{"compound": "I-4 ZnIn2Te4(100) on I-42d CuGaSe2(110)", "method": "ML-r2SCAN+rVV10", "interfacial dipole energy [eV]": -0.07}